Estimates for ideal, clean interfaces

Within ML-predicted r²SCAN+rVV10, a film of Ag₃Sn (001) on MgPd (110) is found to have a work of interfacial separation of 1.88 J/m².